Estimated by a model fitted to DFT

ML-estimated r2SCAN+rVV10 predicts that cubic Si(111) covered by hexagonal Sr(0001) (remark: this method failed a lab check: work of separation) has a work of interfacial separation of 2.29 J/m2.
ML-estimated r2SCAN+rVV10 gives P63/mmc Ti(10-11) on Pm-3m CuAu3(111) a work of interfacial separation of 3.94 J/m2.
ML-estimated r2SCAN+rVV10 predicts that tetragonal SnO(001) covered by orthorhombic Ta5B6(010) (remark: this method failed a lab check: work of separation) has a work of interfacial separation of 1.39 J/m2.
ML-estimated r2SCAN+rVV10 gives Fm-3m Al(111) on Cmcm LaRh(010) a work of interfacial separation of 2.01 J/m2.
ML-estimated r2SCAN+rVV10 gives rhombohedral IrF3(0001) covered by orthorhombic PtF4(100) a work of interfacial separation of 1.37 J/m2.
ML-estimated r2SCAN+rVV10 predicts that orthorhombic V2MoO8(010) covered by cubic ScPt(111) (remark: this method failed a lab check: work of separation) has a work of interfacial separation of 4.31 J/m2.
ML-estimated r2SCAN+rVV10 gives tetragonal CuAl2(110) covered by orthorhombic V6Si5(110) a work of interfacial separation of 2.86 J/m2.
ML-estimated r2SCAN+rVV10 predicts that Im-3m W(110) on Pm-3m MgPd(110) has a work of interfacial separation of 4.02 J/m2.
ML-estimated r2SCAN+rVV10 gives cubic Cs2TeCl6(110) covered by cubic YPd3(110) (remark: this method failed a lab check: work of separation) a work of interfacial separation of 2.14 J/m2.
ML-estimated r2SCAN+rVV10 predicts that Cmcm TiSi2(001) on P63/mmc PtSn(10-10) has a work of interfacial separation of 1.81 J/m2.
ML-estimated r2SCAN+rVV10 predicts that cubic NaBr(100) covered by orthorhombic OsP2(010) has a work of interfacial separation of 0.27 J/m2.
ML-estimated r2SCAN+rVV10 gives cubic BaMoO3(110) covered by hexagonal Be(0001) a work of interfacial separation of 1.95 J/m2.